To the reader: each result here is what a machine-learned model estimates the named functional would give, not a calculation or measurement. Some random noise has been added.

For Ba on Si's site next to interstitial Zr in diamond cubic Si (Fd-3m), the complex binding energy for neutral pair from neutral constituents (positive = bound) at the surrogate HSE level of theory is about 3.04 eV.
With exchange and correlation described by surrogate HSE, the total complex binding energy (summed formation energies of the neutral constituents minus that of the neutral cluster) for a monovacancy with one C and two P substituted in its first shell in diamond-cubic germanium is about 2.9 eV.
Question: For a Li interstitial paired with a Nb interstitial in zinc-blende SiGe (F-43m, alloy in an ordered configuration), what is the binding energy E_b (energy cost of separating the pair) for neutral defects in surrogate HSE? Answer: 1.20 eV.
Question: For diamond cubic silicon (Fd-3m, No. 227) containing the H interstitial attached to a single ZnV defect, what is the trap binding energy (last interstitial only, all species neutral, positive if trapped) in surrogate HSE? Answer: 2.6 eV.
When a Mg dopant on a Si site adjacent to a Br dopant on a Ge site in zinc-blende Si0.5Ge0.5 (an ordered alloy) is treated with surrogate HSE, the complex binding energy for neutral defects (energy cost of separating the pair) is 3.2 eV.
The surrogate HSE data give the neutral-interstitial binding energy for diamond cubic Si containing an interstitial Cu atom attached to a single P4V defect as 3.49 eV.
Evaluating the capture energy (drop in energy on adding one neutral interstitial to the neutral cluster) for the defect in α-germanium made by adding the Cr interstitial to a cluster of three Be substituted next to a vacancy with surrogate HSE gives 2.1 eV.
The surrogate HSE data give the binding energy (positive if they attract) (between neutral defects) for O on Si's site next to interstitial Ta in diamond cubic Si (Fd-3m) as 2.7 eV.
With the surrogate HSE functional, the trapping energy (energy released when the neutral cluster binds one more neutral interstitial) for an extra Pt atom between lattice sites held at a single P4V defect in diamond-cubic Ge (Fd-3m) works out to about 3.82 eV.
With surrogate HSE, the total complex binding energy (summed formation energies of the neutral constituents minus that of the neutral cluster) for a vacancy with one Se and three Zn on neighbouring lattice sites in diamond-cubic Ge (Fd-3m) is 5.33 eV.
The surrogate HSE functional places the binding energy Eb (positive means attraction) for neutral pair from neutral constituents for the Pt–Co complex (PtGe–CoGe) in zinc-blende SiGe (F-43m, ordered alloy structure) at 0.2 eV.
Our surrogate HSE estimate of the pair binding energy (positive means attraction) for neutral defects for La on Ge's site next to interstitial C in diamond-cubic Ge (Fd-3m) is about 2.4 eV.
What does surrogate HSE give for the binding energy (positive if they attract) (between neutral defects) of Ru in an interstitial position adjacent to a substitutional Br impurity in diamond cubic Si (#227)? 2.4 eV.
Turning to the S_Si–Al_i center in zincblende Si0.5Ge0.5 (alloy in an ordered configuration), the surrogate HSE binding energy (positive if they attract) (between neutral defects) amounts to 2.1 eV.
The surrogate HSE result for the interstitial detachment energy (cost of moving the added interstitial far from the cluster, all species neutral) of a dopant-vacancy complex of composition AsV in Si-I after capturing Cl at an interstitial site is about 3.8 eV.
We report the surrogate HSE full dissociation energy (cost of separating the cluster into a vacancy and individual dopants, all neutral) for a vacancy decorated with three Be and one Te on adjacent substitutional sites in diamond cubic Si (Fd-3m) as about 7.5 eV.
System: a vacancy whose nearest neighbours include two N and two As in diamond-cubic germanium; functional: surrogate HSE; total binding energy (fully separated minus clustered, neutral charge states throughout): 6.93 eV.
Going by surrogate HSE, the incremental interstitial binding energy for a vacancy with three In on neighbouring lattice sites in diamond cubic Si after capturing an interstitial Zn atom (remark: all defects neutral) should be 2.38 eV.
